Q: What does ML-HSE06 hybrid DFT give for MgHgTeSe in R3m?
A: The predicted direct band gap with SOC is 0.57 eV.

Q: What does ML-HSE06 hybrid DFT give for K₄Al₃Tl₂AgF₁₆ in Pm?
A: The predicted direct band gap with SOC is 5.37 eV.